Estimates, from a fitted model

# ML-estimated band gap [eV]; ML-estimated bulk modulus B [GPa]; ML-estimated enthalpy of formation [eV/at.]
BiMn0.8Co0.2O3 1.32, 94, -1.61
PbSnO2.94Sb0.06 3.19, 125, -1.64
BaO<sub>6</sub>Sr<sub>2</sub>W 3.67, 108, -2.96
La<sub>0.66</sub>Ba<sub>0.34</sub>TiO<sub>3</sub> 2.44, 143, -3.52
Zn0.67Mn0.33Ga2Se4 2.41, 47.4, -0.81
Rb2TcI6 1.34, 13.1, -0.90
KNa<sub>2</sub>P 1.37, 25.6, -0.46
RbTiSe2 0.89, 42.5, -1.42